ML estimates for real and hypothetical materials (not calculations).

Sr₁₈In₆C₁₄O₉ in C2/m by ML-r2SCAN+rVV10 => estimated band gap Eg 0.00 eV
Ni(111) on SrVO3(110) (cubic perovskite structure) by ML-r2SCAN+rVV10 (remark: this method failed a lab check) => work of separation 1.45 J m⁻²